junction between KNb0.25Ta0.75O3 and PbZrO3 grown on PrScO3(001)
functional: an ML model of a dielectric-dependent hybrid + spin-orbit coupling
remark: this method failed a lab check
valence band lineup (KTa0.75Nb0.25O3 measured from PbZrO3): -0.8 eV

NaScO2 in P212121
functional: ML-r2SCAN
compression modulus: 115 GPa